Estimates, from a fitted model

For each compound: ML-estimated refractive index; ML-estimated mean atomic volume [Å³]; ML-estimated fundamental band gap [eV]
K2Cr3Be2Te12: 3.48 29.9 0.50
S2I7N2F5: 2.13 28.8 2.40
Mn0.98Fe0.01Sn0.97Sc0.012Yb0.028B2O6 (R-3): 1.84 10.08 3.30
Na2CrO6H4: 1.70 11.11 2.93
Ca1.03Mn0.84Mg0.115Fe0.015C0.5Ru1.5O6: 2.35 11.43 1.17
Pb0.95Fe0.1Sb1.9Ti0.05Ta0.01O6: 2.11 14.00 2.96
Zn0.8381Be0.1479Te0.755Sb0.259: 3.02 27.1 1.75
Zn2Ge0.2Si0.8O4: 1.71 12.52 5.24
BaAs2Ge: 3.48 28.1 0.85
NaH2AlGeO5: 1.58 11.12 5.68
Nb0.3Ta0.7BO4: 2.21 8.97 4.48
Mg0.68Co0.32CO3: 1.70 9.51 4.31
CuAl0.94As0.06S2: 2.48 18.51 3.13
SrSm2Ga2O7 (R32): 2.00 12.56 4.75
Ba2Sr2CoCuO6: 2.16 15.94 1.56
SrH4Br2O2: 1.71 15.21 6.02
TeH8Br6O2: 1.87 18.32 2.85
Ba2HoAl3O8: 1.74 15.28 6.02
YCl2 (R-3m): 2.18 25.9 1.45
Ba3MnH26O17: 1.57 9.55 3.97
Ba2Ca2P2O: 2.73 25.8 1.44
TiSeO3 (P2_1/m): 2.22 13.25 2.91
PdCrVO6 (P42nm): 2.74 11.74 0.84
K2Zn2Mo3O12: 1.77 16.41 3.77